Approximate values from a learned model.

Task: estimate the ML-r2SCAN+rVV10 result for C11H7BrO3 (P-1).
Answer: ΔE(VB1–VB2) 0.04 eV

Task: estimate the ML-r2SCAN meta-GGA result for GaC2InH6Se2 (C2/c).
Answer: ΔE(VB1–VB2) 0.01 eV

Task: estimate the ML-r2SCAN meta-GGA result for sodium tetraselenoantimonate (P-421c, No. 114).
Answer: ΔE(VB1–VB2) 0.01 eV

Task: estimate the ML-r2SCAN+rVV10 result for SnH3Cl3Te (P21/c, No. 14).
Answer: ΔE(VB1–VB2) 0.12 eV

Q: What does ML-r2SCAN+rVV10 give for RaBa2Se3 (P-3m1, No. 164)?
A: The ΔE(VB1–VB2) is 0.00 eV.

Task: estimate the ML-r2SCAN meta-GGA result for Sc9InGe3S21 (R3).
Answer: ΔE(VB1–VB2) 0.01 eV

Task: estimate the ML-r2SCAN+U result for TaNbVO6 (P-31c, No. 163).
Answer: ΔE(VB1–VB2) 0.00 eV

Task: estimate the ML-r2SCAN+rVV10 result for RbNdSe2 (R-3m, No. 166).
Answer: ΔE(VB1–VB2) 0.00 eV

Task: estimate the ML-r2SCAN meta-GGA result for EuNbAl3O8 (P21, No. 4).
Answer: ΔE(VB1–VB2) 0.00 eV

Q: What does ML-r2SCAN+rVV10 give for Be6H4InLi5 (P-1, No. 2)?
A: The ΔE(VB1–VB2) is 0.40 eV.

Task: estimate the ML-r2SCAN+rVV10 result for Fr6Lu2Tl3InTe12 (I-42m).
Answer: ΔE(VB1–VB2) 0.01 eV

Q: What does ML-r2SCAN meta-GGA give for CsKSrF4 (Imma)?
A: The ΔE(VB1–VB2) is 0.00 eV.

Task: estimate the ML-r2SCAN+rVV10 result for zirconium(IV) bromide (P21/c, No. 14).
Answer: ΔE(VB1–VB2) 0.00 eV

Task: estimate the ML-r2SCAN+rVV10 result for C12H18Sn4O6U (P-1, No. 2).
Answer: ΔE(VB1–VB2) 0.13 eV

Q: What does ML-r2SCAN meta-GGA give for K2B12F12·2H2O (P21/c, No. 14)?
A: The ΔE(VB1–VB2) is 0.00 eV.

Q: What does ML-r2SCAN meta-GGA give for K2MgPa2O7 (C2, No. 5)?
A: The ΔE(VB1–VB2) is 0.14 eV.

Task: estimate the ML-r2SCAN meta-GGA result for Bi3LaMo2O12 (C2/c, No. 15).
Answer: ΔE(VB1–VB2) 0.00 eV

Task: estimate the ML-r2SCAN+rVV10 result for Ga2Se5 (I4/m, No. 87).
Answer: ΔE(VB1–VB2) 0.14 eV

Q: What does ML-r2SCAN+rVV10 give for Ag2SiS3 (C2/m)?
A: The ΔE(VB1–VB2) is 0.14 eV.

Task: estimate the ML-r2SCAN+rVV10 result for C14H10N4O6 (P21/c, No. 14).
Answer: ΔE(VB1–VB2) 0.00 eV

Task: estimate the ML-r2SCAN meta-GGA result for SrO3 (Aea2).
Answer: ΔE(VB1–VB2) 0.59 eV

Task: estimate the ML-r2SCAN meta-GGA result for Ba7W4O19 (C2/m, No. 12).
Answer: ΔE(VB1–VB2) 0.00 eV

Q: What does ML-r2SCAN+rVV10 give for Cs2RbNaLi2Br6 (P1, No. 1)?
A: The ΔE(VB1–VB2) is 0.02 eV.

Task: estimate the ML-r2SCAN meta-GGA result for BiAlZrO5 (C2/c, No. 15).
Answer: ΔE(VB1–VB2) 0.49 eV